Surrogate-model predictions

trigonal Sb2Te (0001) on cubic Fe4N (100) | ML-predicted r2SCAN+rVV10 | work of interfacial separation: 2.04 J/m2
CuPd(110) on WB(110) (α-MoB structure) | ML-predicted r2SCAN+rVV10 (remark: this method has passed no lab check, and failed one on pairs that react) | work of separation (WoS): 3.53 J/m2
NiAl(110) on Li2SiO3(100) (lithium metasilicate structure) | ML-predicted r2SCAN+rVV10 (remark: this method failed a lab check: a work of adhesion's change between two substrates) | work of separation (WoS): 0.55 J/m2
rhombohedral MoB2 (10-14) on tetragonal Ni2B (101) | ML-predicted r2SCAN+rVV10 | work of interfacial separation: 3.99 J/m2